At the ML-r2SCAN+rVV10 shifted to the HSE06 gap level, Ag$_{8}$SiS$_{6}$ (Pmmn) shows a maximum theoretical PV efficiency for a 0.5-micrometer-thick absorber (direct absorption only) of 23.9 %.

At the ML-r2SCAN shifted to the HSE06 gap level, Hg$_{5}$U$_{2}$O$_{4}$F$_{9}$ (C2/c) shows a maximum theoretical PV efficiency for a 0.5-micrometer-thick absorber (direct absorption only) of 1.9 %.

At the ML-r2SCAN shifted to the HSE06 gap level, KLiN$_{2}$H$_{4}$S$_{2}$O$_{6}$ (P-1) shows a maximum theoretical PV efficiency for a 0.5-micrometer-thick absorber (direct absorption only) of 0.0 %.

According to ML-r2SCAN+rVV10 shifted to the HSE06 gap, In$_{2}$PaCl$_{6}$ (P2$_{1}$/c) has a maximum theoretical PV efficiency for a 0.5-micrometer-thick absorber (direct absorption only) of 0.4 %.

At the ML-r2SCAN shifted to the HSE06 gap level, Cu12Mo3O16(SeO4)5 (Pm) shows a maximum theoretical PV efficiency for a 0.5-micrometer-thick absorber (direct absorption only) of 1.7 %.

According to ML-r2SCAN+rVV10 shifted to the HSE06 gap, Rb$_{2}$MgZr$_{2}$Se$_{6}$ (C2/m) has a maximum theoretical PV efficiency for a 0.5-micrometer-thick absorber (direct absorption only) of 10.0 %.

At the ML-r2SCAN+U shifted to the HSE06 gap level, Mg$_{8}$V$_{5}$O$_{16}$ (P1) shows a maximum theoretical PV efficiency for a 0.5-micrometer-thick absorber (direct absorption only) of 19.4 %.

At the ML-r2SCAN+rVV10 shifted to the HSE06 gap level, KAg2SbBr6 (P21/c) shows a maximum theoretical PV efficiency for a 0.5-micrometer-thick absorber (direct absorption only) of 1.9 %.

According to ML-r2SCAN+U shifted to the HSE06 gap, Fr$_{2}$CsNiF$_{6}$ (I4/mmm) has a maximum theoretical PV efficiency for a 0.5-micrometer-thick absorber (direct absorption only) of 0.7 %.

According to ML-r2SCAN shifted to the HSE06 gap, BaAl$_{2}$O$_{4}$ (Cc) has a maximum theoretical PV efficiency for a 0.5-micrometer-thick absorber (direct absorption only) of 0.0 %.

At the ML-r2SCAN shifted to the HSE06 gap level, CuIn$_{5}$S$_{8}$ (P-42m) shows a maximum theoretical PV efficiency for a 0.5-micrometer-thick absorber (direct absorption only) of 26.7 %.

At the ML-r2SCAN+U shifted to the HSE06 gap level, Mn$_{7}$Cu$_{9}$P$_{2}$O$_{21}$ (P-1) shows a maximum theoretical PV efficiency for a 0.5-micrometer-thick absorber (direct absorption only) of 19.1 %.

According to ML-r2SCAN+rVV10 shifted to the HSE06 gap, Ba6Te2Se3S (C2/m) has a maximum theoretical PV efficiency for a 0.5-micrometer-thick absorber (direct absorption only) of 7.0 %.

According to ML-r2SCAN shifted to the HSE06 gap, Ca$_{2}$YPaAs$_{4}$ (P2/m) has a maximum theoretical PV efficiency for a 0.5-micrometer-thick absorber (direct absorption only) of 15.9 %.

According to ML-r2SCAN shifted to the HSE06 gap, Cd$_{15}$SnTe$_{16}$ (I-43m) has a maximum theoretical PV efficiency for a 0.5-micrometer-thick absorber (direct absorption only) of 27.8 %.

At the ML-r2SCAN+rVV10 shifted to the HSE06 gap level, MnGe$_{2}$Se$_{2}$S (Cmc2$_{1}$) shows a maximum theoretical PV efficiency for a 0.5-micrometer-thick absorber (direct absorption only) of 20.1 %.

At the ML-r2SCAN+rVV10 shifted to the HSE06 gap level, RbKSiSe$_{3}$ (C2/m) shows a maximum theoretical PV efficiency for a 0.5-micrometer-thick absorber (direct absorption only) of 1.5 %.

According to ML-r2SCAN shifted to the HSE06 gap, Y(CS$_{2}$)Cl (P2$_{1}$/m) has a maximum theoretical PV efficiency for a 0.5-micrometer-thick absorber (direct absorption only) of 1.7 %.

According to ML-r2SCAN shifted to the HSE06 gap, HoOBr (P-1) has a maximum theoretical PV efficiency for a 0.5-micrometer-thick absorber (direct absorption only) of 0.0 %.

At the ML-r2SCAN+U shifted to the HSE06 gap level, Cu3FeO7 (P21) shows a maximum theoretical PV efficiency for a 0.5-micrometer-thick absorber (direct absorption only) of 28.9 %.

According to ML-r2SCAN shifted to the HSE06 gap, ScInO3 (Pnma) has a maximum theoretical PV efficiency for a 0.5-micrometer-thick absorber (direct absorption only) of 0.0 %.

At the ML-r2SCAN+rVV10 shifted to the HSE06 gap level, C$_{8}$H$_{10}$F$_{3}$N$_{3}$O$_{4}$ (P1) shows a maximum theoretical PV efficiency for a 0.5-micrometer-thick absorber (direct absorption only) of 0.0 %.

According to ML-r2SCAN+U shifted to the HSE06 gap, K$_{7}$Rb$_{8}$Mn$_{4}$Co$_{3}$F$_{32}$ (P1) has a maximum theoretical PV efficiency for a 0.5-micrometer-thick absorber (direct absorption only) of 6.7 %.

According to ML-r2SCAN+rVV10 shifted to the HSE06 gap, C$_{18}$H$_{14}$Cl$_{2}$OV (P-1) has a maximum theoretical PV efficiency for a 0.5-micrometer-thick absorber (direct absorption only) of 0.5 %.